Output of a DFT surrogate for materials that may not exist

Crystal; Space group; Functional; Reflectance dip wavelength [nm]
La6AsTe5; C2/m; ML-r2SCAN+rVV10; 648
CoInMg5B; P63/mmc; ML-r²SCAN; 554
Ta6Mn14H7C12; P4/mmm; ML-r²SCAN; 502
Rh4TiBa2P3; P-4m2; ML-r²SCAN; 604